Estimates, from a fitted model

# ML-estimated dielectric constant; ML-estimated band gap [electronvolts]
BaZr(GeS3)3: 11.8 2.76
C3O8Sn: 5.8 5.17
PbZr0.75Ti0.25O3: 124 3.69
Sr0.9955Pr0.003Ti0.56Zr0.44O3: 97 3.38
O4Sr3Zn: 13.1 4.23
Sr3Ga2C3O12: 9.3 5.76
Ba2InNbLa0.0306Pr0.0054O6.054: 30.2 3.66
Eu6Fe3Sb5As2O31: 13.9 3.07
Ca3Al2As4: 16.2 1.59
K2CCl6: 6.0 5.00
TbSbS4 (space group C2/c): 16.2 1.82
Sr2La4NdNbO12: 25.9 4.21
Sr5Nb4S15 (space group P-3m1): 43.3 1.53
H2N4Na2O11Sc2: 6.6 3.95
CaBiH5: 16.6 2.10
LiMg0.92Zn0.08PO4: 7.2 8.01
BaGeTeO6: 9.3 4.51
HfSnS4: 17.7 1.85
CaRuAs2O8: 10.0 2.01
Ba1.97Ca0.03InNbLu0.036O6.054: 30.2 3.66
CsTa(VO4)2: 17.4 2.64
Sr2Pd(PO4)2: 6.6 2.61
CeInO3: 21.2 2.69
Ba0.37Ca0.63HfO3: 32.8 5.75
Eu5CCl6O4: 8.9 2.47
SnSc2Te4: 46.9 0.39
Na6As2H2O9: 6.8 4.80
LuLa3CrO6Cl3: 15.9 2.99
SrTm2Ir3O10: 15.9 0.23
Rb3NdCr3O12: 8.0 2.44
Bi2Pd2O5: 20.8 1.21
LaGeNbO6: 23.1 3.98